crystal, space group, functional, plasma frequency ωp [eV]
ScMnCoSi2, I-4m2, ML-DFT (r2SCAN), 3.45
Sc2AgIn2, C2/m, ML-DFT (r2SCAN), 2.98